crystal & symmetry & method & G-modulus [GPa] \\
\hline
Co$_{5}$CuGa$_{6}$ & No. 10 & ML-r2SCAN & 79 \\
C$_{4}$HfNb$_{5}$ & No. 12 & ML-r2SCAN & 117 \\
CN$_{2}$O$_{2}$Sc$_{6}$ & No. 139 & ML-r2SCAN & 126 \\
AlFe$_{2}$HfLi$_{2}$Si$_{2}$ & No. 115 & ML-r2SCAN & 75 \\
Mg4V2O5N & P3m1 & ML-r2SCAN & 132 \\
YbLuV2O6 & P21 & ML-r²SCAN+U & 91 \\
FO$_{4}$Sc$_{3}$ & No. 15 & ML-r2SCAN & 68 \\
Ag$_{4}$Cl$_{8}$Li$_{2}$Pb & No. 12 & ML-r²SCAN+rVV10 & 10.5 \\
Al$_{9}$Ni$_{2}$Pt$_{2}$Rh$_{10}$ & No. 28 & ML-r2SCAN & 96 \\
C$_{8}$H$_{8}$F$_{6}$N$_{2}$O$_{4}$S$_{2}$ & No. 9 & ML-r²SCAN+rVV10 & 6.3 \\
Cr$_{2}$Se & No. 162 & ML-PBEsol & 54 \\
LaP$_{3}$Pd & No. 107 & ML-r2SCAN & 40.5 \\
Ba3CaGa8Ag4Pt & P4/nmm & ML-r2SCAN & 19.7 \\
As$_{5}$CdCuSi$_{3}$ & No. 20 & ML-r²SCAN+rVV10 & 41.8 \\
aurostibite (gold diantimonide) & - & ML-r2SCAN & 29.4 \\
Mg2Ti3N2 & P63/mmc & ML-r2SCAN & 71 \\